Estimates, from a fitted model

For each compound: ML-estimated c-axis lattice constant [ångströms]; ML-estimated volume per atom [Å³]; ML-estimated heat of formation [eV atom⁻¹]
TaCsF6 (No. 132) | 8.0 18.3 -3.4
Bi2CeIO4 (No. 123) | 10.0 18.9 -2.1